Predictions of a model fitted to DFT (not first-principles results).

crystal; symmetry; system; method; result
tetragonal Hf₃Pa₃In₆N₈; P4̄m2, no. 115; -; ML-r²SCAN; formation energy per atom -1.29 eV per atom
monoclinic Cs₂PtBr₂Cl₄; P2₁/m, no. 11; (001) surface; ML-r²SCAN; ionization energy 6.29 eV